A fitted model's guesses for known or invented materials (not calculations).

an ML model of a dielectric-dependent hybrid + spin-orbit coupling run on β-Al1.25In0.25Ga0.5O3/β-Al1.5Ga0.5O3 heterojunction, coherently strained to (001)-oriented β-Ga2O3 (remark: this method failed a lab check) finished: electron barrier from the first layer into the second = 0.60 eV
an ML model of a dielectric-dependent hybrid + spin-orbit coupling run on β-Al1.25In0.5Ga0.25O3/β-Al0.25In0.25Ga1.5O3 heterojunction, coherently strained to (010)-oriented β-Ga2O3 (remark: this method failed a lab check) finished: electron barrier from the first layer into the second = -0.41 eV